Estimates, from a fitted model

# ML-estimated formation enthalpy [eV atom⁻¹]; ML-estimated Debye temperature Θ_D [K]
samarium oxyfluoride = -4.18 395
Sr3N2 = -0.70 292
Sm-Zr compound SmZr₃ = -0.04 242
tin(IV) chloride = -1.07 135
Eu-Mn compound EuMn₂ = -0.05 239
NaAlH₂CS₅ = -0.61 244
Te₃P₂S₁₁ = -0.13 182
hafnium zirconium carbide Hf₀.₇₅Zr₀.₂₅C₀.₉₆₇ = -1.10 587
Ti-Al-Pt compound Ti₂AlPt = -0.75 322
sodium lutetium platinum oxide NaLuPtO₃ = -2.26 315
Al-Cu-Sn compound Al₂CuSn = -0.08 322
rubidium holmium fluoride RbHoF₄ = -3.97 276
ErBrO = -3.28 230
YCo (Cmcm) = -0.17 282
thulium zirconium oxide Tm₂Zr₂O₇ = -3.84 513
lutetium zirconium oxide Lu₂Zr₂O₇ = -3.80 500